Properties predicted by machine learning

Ga0.17Ge0.24Si0.1Se0.49 glass by ML-r2SCAN+D3 (remark: a learned potential made the glass) => formation energy -0.3 eV/atom
amorphous Ge94Ti6 oxynitride with 23% N by ML-r2SCAN (remark: a learned potential made the glass) => formation energy -1.7 eV/atom
rhombohedral SrCu3AgAl (R3m, #160), (0001) face by an ML model of the study of adsorption in HSE06+D4 (starting from r2SCAN's structures) => adsorption energy of S by HSE06+D4 -2.8 eV
In0.38Sn0.05Se0.57 glass by ML-r2SCAN with HSE06's shift (remark: a learned potential made the glass; this method failed a lab check) => estimated Tauc gap 1.1 eV
Ca2Mg2InGaO7 (Ibca), (111) surface, from the bulk band edges by ML-r2SCAN => ionization energy 5.4 eV
crystalline Ag3Re on amorphous ZrO2 with 7 O/nm² between them by ML-r2SCAN (remark: a learned potential made the glass) => unrelaxed work of separation 2.5 J/m²
NbTi2N2 (Immm), neutral N vacancy, N-rich by ML-r2SCAN => defect formation energy 3.7 eV
RhF3 (R-3c), (10-11) surface, from the bulk band edges by ML-r2SCAN => ionization energy 7.2 eV
two-layer V2O5 slab by ML-r2SCAN+rVV10 (remark: this method failed a lab check) => work of separation 0.43 J/m²
rhombohedral Zn4TeSe3 (R3m, #160), Te_Zn + Zn_Te antisite pair, charge: 0 by ML-r2SCAN+rVV10 => energy to exchange two nearby atoms 4.9 eV
zinc indium selenide (100) covered by nickel monoaluminide (110) by ML-r2SCAN+rVV10 with HSE06 band edges (remark: this method failed a lab check) => electron barrier 0.6 eV
Si0.54In0.3Ta0.09Al0.07O1.86 glass by ML-r2SCAN (remark: a learned potential made the glass) => static dielectric constant 8